R-3m TlBiS2(10-14) on Amm2 KNbO3(100); ML-r2SCAN+rVV10 with HSE06 band edges; valence offset (film less substrate) 2.66 eV
P3121 BiPO4(10-10) on R-3m NaRhO2(10-14); ML-r2SCAN+rVV10 with HSE06 band edges; valence offset (film less substrate) -2.46 eV
P42/mnm GeO2(100) on I4/mmm Rb2CaH4(001); ML-r2SCAN+rVV10 with HSE06 band edges; valence offset (film less substrate) -3.26 eV
NaCl (100) on a Cu2ZnSiS4 (010) substrate; ML-r2SCAN+rVV10 with HSE06 band edges; valence offset (film less substrate) -2.40 eV
Fm-3m PbSe(110) on P42/nmc HfO2(101); ML-r2SCAN+rVV10 with HSE06 band edges; valence offset (film less substrate) 3.27 eV
Pcca BiGaO3(001) on F-43m BN(100); ML-r2SCAN+rVV10 with HSE06 band edges; valence offset (film less substrate) -0.44 eV
KYS2 (10-14) on a GaP (111)B substrate; ML-r2SCAN+rVV10 with HSE06 band edges; valence offset (film less substrate) -1.44 eV
AlAs (111)A on a Li2O (111) substrate; ML-r2SCAN+rVV10 with HSE06 band edges; valence offset (film less substrate) 2.98 eV
AlN (11-20) on a HfS3 (001) substrate; ML-r2SCAN+rVV10 with HSE06 band edges; valence offset (film less substrate) 0.22 eV
TiO2 (110) [P42/mnm] on a hexagonal MoTe2 (0001) substrate; ML-r2SCAN+rVV10 with HSE06 band edges; valence offset (film less substrate) -2.61 eV
CuBSe2 (101) on a Ba3SiO5 (110) substrate; ML-r2SCAN+rVV10 with HSE06 band edges; valence offset (film less substrate) 1.44 eV
I41/amd TiO2(101) on P63/m Ba4Ta2O9(0001); ML-r2SCAN+rVV10 with HSE06 band edges; valence offset (film less substrate) -2.72 eV